1. Na2RbP [Fm-3m, no. 225], (111) surface plane: ML-r2SCAN+rVV10 E_vac − E_VBM 1.84 eV
2. Sn5Sb12As15S8 [R3m]: ML-r2SCAN ωp 1.33 eV
3. Co2TiMg3 [Fd-3m, no. 227], neutral magnesium vacancy, in the magnesium-rich limit: ML-r2SCAN E_form 1.46 eV
4. Bi3AsO7 [P-1, no. 2], (010) surface plane, from the bulk band edges: ML-HSE06 E_vac − E_VBM 5.64 eV
5. CaPd7Te2 [I4/mmm]: ML-r2SCAN ωp 3.82 eV
6. VN(100)/Bi2Se3 monolayer: ML-r2SCAN+rVV10 with HSE06 band edges (remark: this method failed a lab check) φBn -0.87 eV
7. BiTlBa [F-43m, no. 216]: ML-r2SCAN+rVV10 conduction-band effective mass 0.258 m_e
8. δ-NbN(100)/orthorhombic LaAsTe(101) stack: ML-r2SCAN+rVV10 with HSE06 band edges (remark: this method failed a lab check) φBn 0.10 eV
9. amorphous Hf43Zr41Ta16 oxide: ML-r2SCAN with HSE06's shift (remark: a learned potential made the glass; this method failed a lab check) predicted optical band gap (Tauc) 4.97 eV
10. VN(100)/MoSe2 monolayer: ML-r2SCAN+rVV10 unrelaxed work of separation W_sep 0.61 J m⁻²
11. In3Pt4La2 [Cmce, no. 64]: ML-r2SCAN electron-phonon resistivity at 300 K 108 μΩ cm
12. Pm-3m BaZrO3(100) on I41/amd YVO4(110): ML-r2SCAN+rVV10 with HSE06 band edges valence band offset ΔEv (positive if lower in YVO4) 1.39 eV
13. TiPtBiO6 [P212121, no. 19], erbium-for-platinum substitution: ML-DD-RSH-CAM (remark: further charges may be stable; 4f levels left out) (+/0) thermodynamic transition level above the valence band edge 0.36 eV
14. film of LaSn on amorphous Al2O3, interfacial oxygen 7 nm⁻²: ML-r2SCAN (remark: a learned potential made the glass) unrelaxed work of separation 2.63 J m⁻²
15. a-Fe0.63Co0.12Pd0.11B0.14: ML-r2SCAN (remark: a learned potential made the glass) density (d) 8.05 g/cm^3
16. WSi3 on amorphous Al2O3: ML-r2SCAN (remark: a learned potential made the glass) unrelaxed work of separation 1.31 J m⁻²